These calculated values have been blurred a little, so none is exact

We ran approximate HSE06 on F on the O sublattice and substitutional Hf on the Al site side by side in θ-Al2O3 and found that its binding energy at E_F = mid-gap is -0.98 eV.